Estimated by a model fitted to DFT

Fe (100) [Im3̄m] on top of AlInAs₂ (100) [P4̄m2] [zincblende (110)]
functional: ML-predicted r2SCAN+rVV10
remark: this method failed a lab check: work of separation
work of separation: 2.5 J/m²